Machine-learning estimates, not calculations

## Ta-terminated Ta₂N(101̄1) (ε-Fe2N structure)–Pt₃Sn(111) interface
estimated r2SCAN+rVV10 results
remark: this method has passed no lab check, and failed one on pairs that react
work of separation: 4.7 J/m^2

## Pmn21 TaIrTe4(001) on Pm-3m YB6(110)
estimated r2SCAN+rVV10 results
work of separation: 0.8 J/m^2

## FeSn(101̄0) (P6/mmm)/ZrS₃(001) (P2₁/m) interface
estimated r2SCAN+rVV10 results
remark: this method failed a lab check: work of separation
work of separation: 0.4 J/m^2

## Fm-3m CaF2(110) on Pm-3m KMgF3(110)
estimated r2SCAN+rVV10 results
work of separation: 0.8 J/m^2

## Nd(0001) (P6₃/mmc)/CuAl₂(211) (I4/mcm) interface
estimated r2SCAN+rVV10 results
work of separation: 2.6 J/m^2

## CoAl(110) on GeO2(0001) (quartz structure)
estimated r2SCAN+rVV10 results
remark: this method failed a lab check: a work of adhesion's change between two substrates
work of separation: 0.4 J/m^2

## I4/mmm TiAl3(101) on Fm-3m LiF(100)
estimated r2SCAN+rVV10 results
remark: this method failed a lab check: work of separation
work of separation: 0.4 J/m^2

## AlInP₂(112) (P4̄m2) [zincblende (110)]/YSF(101̄0) (P6₃/mmc) interface
estimated r2SCAN+rVV10 results
work of separation: 0.8 J/m^2

## SrPd₂(110) (Fd3̄m)/Na₃OCl(110) (Pm3̄m) interface
estimated r2SCAN+rVV10 results
remark: this method failed a lab check: work of separation
work of separation: 0.9 J/m^2

## KMgF₃(100) (Pm3̄m)/Ga₄GeO₈(201̄) (C2/m) interface
estimated r2SCAN+rVV10 results
work of separation: 0.4 J/m^2

## NiFe₂O₄(100) (Imma) [spinel (110)]/GaAs(110) (F4̄3m) interface
estimated r2SCAN+rVV10 results
work of separation: 1.5 J/m^2

## P63/mmc Zn(0001) on Fm-3m GeTe(100)
estimated r2SCAN+rVV10 results
remark: this method failed a lab check: work of separation
work of separation: 0.7 J/m^2

## Y₂SiO₅(001) (X2 oxyorthosilicate structure)–Cu(001) interface
estimated r2SCAN+rVV10 results
remark: this method failed a lab check: a work of adhesion's change between two substrates
work of separation: 1 J/m^2

## Pm-3m LaSn3(100) on Pnma SrCaGe(100)
estimated r2SCAN+rVV10 results
remark: this method failed a lab check: work of separation
work of separation: 1.1 J/m^2

## Ccce AuSn4(001) on R-3m Bi4Se3(0001)
estimated r2SCAN+rVV10 results
work of separation: 0.5 J/m^2

## RbO(011) (Immm)/Sr₂NBr(101̄1) (R3̄m) interface
estimated r2SCAN+rVV10 results
work of separation: 0.3 J/m^2